Output of a DFT surrogate for materials that may not exist (not calculations).

[ML-DFT (r2SCAN)] TaFeRhGa [F-43m]: bare plasma frequency ωpl = 2.82 eV